{"formula": "ScTlS2", "sg": "R-3m, rhombohedral", "xc": "ML-r²SCAN", "mean electron mass [electron masses]": 0.98}